Sn₄Ni₃Zn₃Zr₄Sr₂O₂₄ (No. 14) by ML-r2SCAN => predicted gap slope with log volume -3.4 eV
Fe₉Mn₃Lu₂O₂₄ (No. 12) by ML-r2SCAN+U => predicted gap slope with log volume 1.0 eV
TbSeO₃F (No. 11) by ML-r2SCAN (remark: 4f levels left out) => predicted gap slope with log volume 3.5 eV
W₂Gd₂O₇ (No. 2) by ML-r2SCAN+U => predicted gap slope with log volume 1.2 eV
niobium pentoxide (No. 15) by ML-r2SCAN => predicted gap slope with log volume -1.8 eV
Zn₂As₂S₇ (No. 15) by ML-r2SCAN => predicted gap slope with log volume 0.3 eV
Mg₃Rb₂Fr₄H₁₂ (No. 96) by ML-r2SCAN => predicted gap slope with log volume -1.4 eV
RaGeS₃ (No. 14) by ML-r2SCAN+rVV10 => predicted gap slope with log volume 1.4 eV